* monoclinic CdNiV₂O₇ (P2₁/c, #14): ML-r2SCAN+U heat of formation -2.03 eV/atom
* orthorhombic Co₅Ta₃ (Cmmm, #65): ML-r2SCAN meta-GGA shear modulus 84 GPa